Compound	Space group	System	Method	Remark	Result
a-Te₀.₃₆Se₀.₃₅S₀.₁₆Zr₀.₁₃	-	-	ML-r2SCAN+rVV10	a learned potential made the glass	E 21 GPa
Au(111)/Si-ended CoSi(111) stack	-	-	ML-r2SCAN+rVV10	this method failed a lab check	interfacial cleavage energy 2.5 J/m^2
In₂CaS₄	Cccm, no. 66	tin substituting for indium	ML-r2SCAN with HSE06 band edges	further charges may be stable	E(+/0) - E_VBM 2.3 eV
GaScCa₂O₅	Ima2, no. 46	-	ML-r²SCAN	-	K0 134 GPa
Ag₂SrSi₂	I4/mmm, no. 139	(0 0 1) face	ML-r²SCAN	-	surface energy γ 1.1 J/m^2
InKI₄	I4₁/amd, no. 141	-	ML-r2SCAN+rVV10	-	formation enthalpy -1.0 eV per atom
Ti₁₅Zn₁₇N₃₂	P1, no. 1	-	ML-r²SCAN	-	K0 167 GPa
AlTiNp₂Se₅	Cmc2₁, no. 36	neutral selenium monovacancy, Se-rich	ML-r2SCAN+rVV10	-	energy of formation 3.9 eV
Ba2NiRuO6	Fm-3m	-	ML-r2SCAN+U	-	K0 138 GPa
Na2Ga2SiTe5S	C2/m	-	ML-r2SCAN+rVV10, quasi-harmonic to first order	-	direction-averaged linear expansion coefficient αL(300 K) computed with the r2SCAN functional 23 ppm/K
Rh₄MoCu₂Cr₃Be₆	C2/m, no. 12	-	ML-r²SCAN	-	modulus of rigidity (G) 96 GPa
CuRhO₂(10-14)/Pb₂ZrTiO₆(110) [perovskite (100)] interface	-	-	ML-r2SCAN+rVV10	this method failed a lab check	work of separation (WoS) 2.0 J/m^2